Machine-learning estimates for possibly hypothetical materials (not first-principles results).

- Mg₂AsP in P2₁2₁2₁, at a temperature of 300 K: ML-r²SCAN+rVV10 lattice thermal conductivity 2.86 W m⁻¹ K⁻¹
- Cu₂Ge₂O₅ in Cc, at a temperature of 300 K: ML-r²SCAN lattice thermal conductivity 2.80 W m⁻¹ K⁻¹
- PrHoSe₃ in Cmcm, at a temperature of 300 K: ML-r²SCAN+rVV10 lattice thermal conductivity 2.35 W m⁻¹ K⁻¹
- HfSnO4 in I4/m, at 300 K: ML-r²SCAN lattice thermal conductivity 9.9 W m⁻¹ K⁻¹
- In₂CoGeO₅ in C2/m, at a temperature of 300 K: ML-r²SCAN+U lattice thermal conductivity 6.3 W m⁻¹ K⁻¹
- Ca₂Be₈Ir₂Se₁₃ in C2/m, at a temperature of 300 K: ML-r²SCAN lattice thermal conductivity 3.56 W m⁻¹ K⁻¹
- Ti2FeSn2Rh3O12 in P-1, at 300 K: ML-r²SCAN+U lattice thermal conductivity 6.6 W m⁻¹ K⁻¹
- SrCoC₃ in C2/m, at a temperature of 300 K: ML-r²SCAN lattice thermal conductivity 5.5 W m⁻¹ K⁻¹